Rough figures, taken from calculations and perturbed at random

monoclinic HfO2, complex of Sr occupying one Hf site and C on the O sublattice at nearest-neighbour separation by approximate HSE06 => binding energy of the pair in charge state -2 1.16 eV
4H-SiC (P63mc), interstitial C paired with As at a site normally held by Si at nearest-neighbour distance by approximate HSE06 => charge-neutral pair binding energy 1.3 eV